Estimates for ideal, clean interfaces

According to ML-predicted r2SCAN+rVV10, the B2 TiTc (100)/fluorite ThO2 (110) interface (remark: this method failed a lab check: work of separation) has a work of separation of 1.67 J/m².